According to ML-DFT-r2SCAN, MgZrRh4Pd2 (No. 123) has a K of 190 GPa. According to ML-r2SCAN+rVV10, F-43m TiPtSn(110) on Pm-3m KHgF3(100), fit 2 has a potential step due to the interface dipole of 0.01 eV. At the ML-DFT-r2SCAN level, LaCdSbO (P4/nmm) shows a highest LO phonon frequency at Γ of 453 cm-1. At the ML-DFT-r2SCAN level, K4GdTlGa3F17 (No. 2) shows a CB1–CB2 separation of 0.19 eV.